Estimates from a network trained on simulations (not simulated directly)

With ML-r²SCAN+rVV10, we obtain for a-(Al2O3)0.56(B2O3)0.23(Y2O3)0.21 (remark: a learned potential made the glass) a density of 3.45 g/cm³. Calculations on amorphous 61.1HfO2·20.8Sc2O3·18.1La2O3 with ML-r²SCAN+rVV10 (remark: a learned potential made the glass) yield a density of 7.08 g/cm³. Calculations on amorphous Zr36Al29Hf28Sr7 oxynitride with 11% N with ML-r²SCAN+rVV10 (remark: a learned potential made the glass) yield a density of 6.10 g/cm³. Calculations on amorphous P70La30 oxynitride with 74% N with ML-r²SCAN+rVV10 (remark: a learned potential made the glass) yield a density of 4.29 g/cm³. With ML-r²SCAN+rVV10, we obtain for a-Ti0.55Si0.45O1.742N0.172 (remark: a learned potential made the glass) a density of 3.13 g/cm³. With ML-r²SCAN+rVV10, we obtain for amorphous Sn37In31Ga32 oxide (remark: a learned potential made the glass) a density of 6.35 g/cm³. With ML-r²SCAN+rVV10, we obtain for amorphous 75SiO2·8.7K2O·16.3GeO2 (remark: a learned potential made the glass) a density of 2.49 g/cm³. Calculations on amorphous Ta20As18Se34Te28 with ML-r²SCAN+rVV10 (remark: a learned potential made the glass) yield a density of 6.15 g/cm³. With ML-r²SCAN+rVV10, we obtain for amorphous 52.9ZnO·23.3SnO2·18MgO·5.8Ga2O3 (remark: a learned potential made the glass) a density of 5.52 g/cm³. Calculations on amorphous 55.1Ta2O5·23.6HfO2·18.9BaO·2.4Sc2O3 with ML-r²SCAN+rVV10 (remark: a learned potential made the glass) yield a density of 7.56 g/cm³. With ML-r²SCAN+rVV10, we obtain for amorphous 71.4ZrO2·19La2O3·9.5BaO (remark: a learned potential made the glass) a density of 5.68 g/cm³. With ML-DFT (r2SCAN), we obtain for amorphous W87Si13 alloy (remark: a learned potential made the glass) a density of 16.65 g/cm³.